Estimates, from a fitted model

# ML-estimated enthalpy of formation from the elements [eV/at.]; ML-estimated shear modulus [GPa]; ML-estimated volume per atom [Å³]
DyScCl6 | -2.50 11.5 28.5
Cd2Si (Fm-3m) | 0.03 32.8 21.9
Li6Sn2O7 | -2.15 59 9.92
Tb2V2Fe3Cl3O11 | -2.41 30.9 15.28
Hf5Pb4 | -0.32 47.1 22.8
CeNiPO5 | -2.83 59 12.02
Mn2PtSi | -0.48 73 13.51
Mg5V2 | 0.09 36.4 19.43
TiCuF6 | -2.95 23.0 12.87
CsTlGaCl5 | -1.58 6.4 31.5
Li3Cr2P3S12 | -0.80 16.6 20.8
ZrBr4 | -1.58 6.2 33.3
Ag3Ge (Pmmn) | 0.03 28.6 16.91
Ag5Au6 | -0.03 31.6 16.95
RuAu3 | 0.24 39.3 15.96
B2Gd | -0.66 127 12.44
Ba2P2Se3O2 (P21/c) | -1.75 16.3 25.2
MgCr3Ag10 | 0.06 33.5 17.03
Ni2K2O3 | -1.36 20.2 16.93
Bi12.3Sm1.7ReO24.5 | -1.57 30.8 16.05
Lu0.0459Nb0.7191B2 (P6/mmm) | -0.65 202 9.17
RePbO4 | -1.55 21.2 15.19
ScI3 (R-3) | -1.40 9.5 38.2
NaIr2 | 0.01 64 16.71